magnesium in iridium at 500 K
functional: ML-DFT-r2SCAN
ΔG_seg at grain boundaries: -0.4 eV

tetragonal La2B4ZnGe3 [P-4m2]
functional: ML-DFT-r2SCAN
predicted energy band gap: 0.0 eV